Predictions of a model fitted to DFT for known or invented materials (not calculations):

ML-DFT-r2SCAN gives the (10-1) surface of BePdCl6 (space group P1) a surface energy of 0.06 J/m2.
ML-DFT-HSE06 predicts that Mg4TeS (space group P4/nmm, #129) has a predicted band gap of 0.00 eV.
ML-DFT-r2SCAN gives a Ga3Ce5N(10-10) slab (space group P6_3/mcm, #193) a surface energy of 1.01 J/m2.
ML-r²SCAN+U gives a GeMg4O5(210) slab (space group I-4, #82) a surface energy of 0.89 J/m2.
ML-DFT-r2SCAN predicts that Fe0.84B0.11Zn0.05 amorphous alloy (remark: a learned potential made the glass) has a density of 7.49 g/cm³.
ML-r²SCAN+U gives FrCoCr2O8 (space group Pnma) a mean electron effective mass of 4.4 m_e.
ML-r²SCAN+D4 predicts that Ir2AgNi6V3S16 (space group Fd-3m, #227) has a formation energy of -0.64 eV/atom.
ML-r²SCAN with HSE06 band edges gives a substitutional Mg impurity at the Na site in Na4GeO4 (space group P-1, #2) (remark: further charges may be stable) a transition level above valence band (+1/0) of 4.48 eV.
ML-r²SCAN+rVV10 gives an In3YP4(10-10) slab (space group P6_3mc, #186) a surface energy of 0.74 J/m2.
ML-r²SCAN with HSE06's shift gives amorphous Al2O3-Y2O3-HfO2 (24.6 mol% HfO2 and 22.8 mol% Y2O3, balance Al2O3) (remark: a learned potential made the glass; this method failed a lab check) a predicted Tauc gap of 5.84 eV.
ML-DD-RSH-CAM gives a substitutional Zn impurity at the Hf site in SnHfS3 (space group Pnma, #62) (remark: further charges may be stable) a transition level above valence band (0/-1) of 0.32 eV.
ML-DFT-r2SCAN predicts that the (101) surface of NbPtGe (space group Pnma) has a work function of 4.49 eV.
ML-r²SCAN+rVV10 with HSE06 band edges gives a CaO(100)/BaSnO3(110) heterostructure a valence offset (film less substrate) of 1.71 eV.
ML-DFT-r2SCAN gives a substitutional Nb impurity at the Hf site in HfO2 (space group Pca2_1, #29) (remark: further charges may be stable) a transition level above valence band (0/-1) of 4.17 eV.
ML-DFT-r2SCAN predicts that NbCaSe2N (space group Ima2, #46) has a mean electron effective mass of 0.47 m_e.
an ML model of a dielectric-dependent hybrid + SOC gives the β-Al1.25In0.5Ga0.25O3–β-AlIn0.25Ga0.75O3 heterointerface grown on β-AlGaO3(001) (remark: this method failed a lab check) a hole barrier from the first layer into the second of 0.08 eV.